Read every value below as a machine-learned estimate of what the stated method would give, not as a calculation or measurement. Some random noise has been added.

The complex binding energy (neutral defects, positive = bound) for a H–Ge defect pair (H_i–Ge_C) in diamond (carbon), according to ML-estimated HSE, is 0.6 eV.
In ML-estimated r²SCAN+rVV10, the relaxed interfacial work of separation associated with a layer of Ta(110) on a substrate of HfO2(-111) (baddeleyite structure) with boron at a coverage of 0.91 ML sandwiched between them (remark: this method failed a lab check: a work of adhesion's change between two substrates) is about 0.90 J m-2.
ML-estimated HSE | the C–W complex (C_Si–W_Si) in zinc-blende SiGe (an ordered alloy) | complex binding energy (positive = bound) for neutral pair from neutral constituents | 0.1 eV
ML-estimated r²SCAN puts the best-site segregation energy (interface minus semiconductor interior) for V on Si(110) with a substitutional indium atom at the interface (remark: an idealized interface) at about -1.1 eV.
We consider antimony substituting for Si where a-Tm0.7Al0.3O0.91N0.39 meets SiGe3(001) (remark: an idealized interface; a learned potential made the glass), for which the ML-estimated r²SCAN interfacial segregation energy (energy at the preferred interface site, taking the semiconductor interior as zero) is -1.4 eV.
The interfacial work of separation (both surfaces relaxed, impurity retained by the one that binds it more strongly) that ML-estimated r²SCAN+rVV10 assigns to WSi2(001) (molybdenum disilicide structure) coated with Ag(001), with 1.2e15 phosphorus atoms per square centimetre at the boundary (remark: this method has passed no lab check, and failed one on pairs that react) is 1.3 J m-2.
As for antimony occupying one Si site at the buried interface of YGa6 (relaxed from COD 1523759)-covered Si(111) (remark: an idealized interface), the dopant segregation energy with ML-estimated r²SCAN comes out at about -1.5 eV.
Here the interfacial dopant segregation energy for an interstitial iron atom at an interface site in the La/Si(100) stack (remark: an idealized interface) is given by ML-estimated r²SCAN as about -2.21 eV.
For the bulk-to-interface segregation energy for the Fe_i defect located at the SiGe(100)/Mg boundary (remark: an idealized interface), the ML-estimated r²SCAN value is -2.0 eV.
In the case of tin substituting for Si at the Si(110) face beneath a layer of YGe (CrB type) (remark: an idealized interface), the segregation energy per dopant atom from ML-estimated r²SCAN is about -0.3 eV.
Density functional theory with ML-estimated HSE puts the binding energy (positive if they attract) (between neutral defects) for C on S's site next to interstitial B in zinc-blende ZnS (F-43m) at about 5.2 eV.
Method: ML-estimated r²SCAN+rVV10; property: relaxed work of separation (impurity left on the energetically preferred surface); structure: Co(0001)/WSi2(001) (molybdenum disilicide structure) with 8.1 chromium atoms per square nanometre between film and substrate (remark: this method has passed no lab check, and failed one on pairs that react); value: 4.45 J m-2.
For the pairing energy (neutral defects, positive means attraction) of interstitial N next to interstitial S in zinc-blende SiGe (F-43m, an ordered alloy), ML-estimated HSE yields about 1.35 eV.
In the ML-estimated HSE description of the Zn3V cluster in diamond-cubic Ge (Fd-3m) with the aluminum interstitial attached, the trapping energy (energy released when the neutral cluster binds one more neutral interstitial) is about 3.38 eV.
What does ML-estimated HSE give for the complex binding energy (neutral defects, > 0 is attractive) of an arsenic atom occupying a nitrogen lattice site adjacent to a gold atom occupying a boron lattice site in c-BN? about 1.07 eV.
Question: For a substitutional magnesium atom at the PdGa5/Si(110) interface (remark: an idealized interface), what is the minimum segregation energy (interface minus semiconductor interior, at the most favourable site) in ML-estimated r²SCAN? Answer: about -2.9 eV.
The ML-estimated r²SCAN+rVV10 number for the relaxed work of separation (cost per unit area of detaching the film, with the impurity on the more favourable face) of an overlayer of Os(0001) on ZnO(10-10) (wurtzite structure) with an amount of nitrogen equivalent to 0.62 ML at the buried interface (remark: this method failed a lab check: a work of adhesion's change between two substrates) is 1.0 J m-2.
